W in Ta at 600 K by ML-r²SCAN -> free energy change per solute atom on segregation from the bulk to grain boundaries -0.13 eV
Pm-3m RbCaF3(100) on Pm-3m KMnF3(100) by ML-r²SCAN+rVV10 with HSE06 band edges -> barrier height for holes going from the film to the substrate -3.49 eV
ZrC(100)–single-layer PtSe₂ interface by ML-r²SCAN+rVV10 with HSE06 band edges (remark: this method failed a lab check) -> Schottky barrier to the conduction band 0.49 eV
CaRh₂Ga₂ (#70), Ga and Rh on each other's sites, charge: 0 by ML-r²SCAN -> total energy change on exchanging the positions of two nearby atoms 2.03 eV
V₂Mn₃O₈ (#31) by ML-r²SCAN+U -> electron effective mass 9.4 m₀
amorphous ZrO₂ with an IrNb metal gate by ML-r²SCAN (remark: a learned potential made the glass) -> unrelaxed work of adhesion 3.49 J/m2
amorphous Zn44Sn41Ga15 oxide by ML-r²SCAN (remark: a learned potential made the glass) -> static k value 14.2
V2Si8S21 (C2/m), V migration by the interstitial mechanism, charge: 1, path: the easiest by ML-r²SCAN on a learned potential's paths -> migration energy 1.06 eV
RuFeGe (#62) by ML-r²SCAN -> bulk modulus K 187 GPa
tetragonal PdBi₂ by ML-r²SCAN -> plasma frequency 6.00 eV
LiMnFeO4 (Imma) by ML-r²SCAN -> shear modulus μ 74 GPa
AgNbO₃/YInO₃, strained to SrTiO₃ (001) by an ML model of a dielectric-dependent hybrid+SOC (remark: this method failed a lab check) -> barrier height for electrons going from the first layer to the second layer 2.05 eV
Ti₃SeF₇ (#143) by ML-HSE -> estimated VBM–CBM gap 2.28 eV
Ag16Al16Te7Se24S (C2), (201) surface by ML-r²SCAN -> surface formation energy 0.39 J/m2
K5TlBr6 (C2/m) by ML-HSE -> estimated VBM–CBM gap 5.06 eV
Al₀.₁₈₇₅Ga₀.₈₁₂₅P/In₀.₆₈₇₅Al₀.₃₁₂₅P, strained to In₀.₁₈₇₅Al₀.₈₁₂₅P (001) by ML-HSE06+SOC (remark: this method failed a lab check) -> barrier height for holes going from the first layer to the second layer -0.04 eV
La5Y4Cu5Ge6Rh5 (P3m1) by ML-r²SCAN -> plasma frequency 2.34 eV
La₄AsIr₅Au (#25) by ML-r²SCAN -> formation energy -0.82 eV atom⁻¹
Ge2SeS (Pmc21), Co on Ge's site by ML-HSE (remark: further charges may be stable) -> trap level Et − Ev (0/+1) 0.01 eV
BrOF (R-3), F vacancy by ML-HSE (remark: further charges may be stable) -> trap level Et − Ev (0/+1) 1.27 eV
CaMgMo₂O₈ (#20), (001) surface, from the bulk band edges by ML-r²SCAN -> ionization potential (IP) 8.08 eV
CeCu₃Ru₄O₁₂ (#204), neutral O vacancy (V_O), O-rich by ML-r²SCAN -> formation energy E_f 3.75 eV
Ac₂InTe (#63), interstitial Te diffusion, path: the easiest by ML-r²SCAN on a learned potential's paths -> migration energy 0.79 eV
amorphous indium tin zinc silicon oxide (In₀.₅₅Sn₀.₂₄Zn₀.₁₄Si₀.₀₇O₁.₅₈₅) by ML-r²SCAN+rVV10 (remark: a learned potential made the glass) -> density ρ 6.39 g cm⁻³
monolayer SnSe2 on Pd(110) by ML-r²SCAN+rVV10 -> rigid work of separation 2.33 J/m2
RbB₄CN₃ (#189), Rb vacancy (V_Rb) by ML-r²SCAN with HSE06 band edges (remark: further charges may be stable) -> trap level Et − Ev (−1/0) 0.27 eV
amorphous silicon aluminum magnesium oxide (Si₀.₅Al₀.₃₁Mg₀.₁₉O₁.₆₅₅) by an ML model of a learned potential -> density ρ 2.50 g cm⁻³
Mg₄Cr₂O₇F₂ (#44) by ML-r²SCAN+rVV10 -> bulk modulus K 153 GPa
Co₂O(AsO₄) (#15) by ML-r²SCAN+U -> bulk modulus K 144 GPa
CuCo₂S₄ (copper cobalt sulfide) (#157), Cu and Co on each other's sites, charge: 0 by ML-r²SCAN -> total energy change on exchanging the positions of two nearby atoms 0.44 eV
LuSi/CdSe(101̄0) interface by ML-r²SCAN -> specific interface energy γi -0.85 J/m2
Sc₃Si₅/AlGaN₂(0001̄) interface by ML-r²SCAN with HSE06 band edges (remark: this method failed a lab check) -> Schottky barrier to the conduction band 1.24 eV